Estimates from a network trained on simulations for materials that may not exist.

compound, symmetry, theory, remark, predicted absorption onset energy minus bandgap [eV]
C₃H₃BrOSe₂, "P2₁/c, No. 14", ML-r²SCAN+rVV10 shifted to the HSE06 gap, -, 0.094
Hf₃Cu₁₂Ge₂S₁₈, "I4̄2m, No. 121", ML-r²SCAN shifted to the HSE06 gap, -, 0.100
Li₂CaZrGe₂O₇Cl₂, "P2₁/c, No. 14", ML-r²SCAN shifted to the HSE06 gap, -, 0.175
Sr3Co2O6, Cmce, ML-r²SCAN+U shifted to the HSE06 gap, -, 0.124
NaNiH₃, "P1̄, No. 2", ML-r²SCAN+rVV10 shifted to the HSE06 gap, -, 0.232
NaSrMg₂F₇, "Imma, No. 74", ML-r²SCAN shifted to the HSE06 gap, -, 0.183
CsYMgCl6, P312, ML-r²SCAN+rVV10 shifted to the HSE06 gap, -, 0.067
NaInCr₂S₆, "Fdd2, No. 43", ML-r²SCAN+rVV10 shifted to the HSE06 gap, -, 0.093
MgCdAs₄, "Pc, No. 7", ML-r²SCAN shifted to the HSE06 gap, -, 0.180
B₃₂H₄₀Br₂O₄, "P1, No. 1", ML-r²SCAN+rVV10 shifted to the HSE06 gap, -, 0.089
Fr₆SnClO₄, "C2/m, No. 12", ML-r²SCAN+rVV10 shifted to the HSE06 gap, -, 0.534
SmPaO4, P4/mmm, ML-r²SCAN shifted to the HSE06 gap, 4f levels left out, 0.701
As4Te3S3, Pmc21, ML-r²SCAN shifted to the HSE06 gap with spin–orbit coupling, -, 0.126
CuAc₂TcS₆, "Immm, No. 71", ML-r²SCAN shifted to the HSE06 gap, -, 0.146
SrCe4NiO16, P3m1, ML-r²SCAN shifted to the HSE06 gap, -, 0.084
Bi₃C₄S₁₀, "P1̄, No. 2", ML-r²SCAN shifted to the HSE06 gap, -, 0.207